glassy B$_{2}$O$_{3}$-doped HfO$_{2}$ (5.8 mol% B$_{2}$O$_{3}$) | ML-r2SCAN+rVV10 (remark: a learned potential made the glass) | mass density: 8.93 g cm⁻³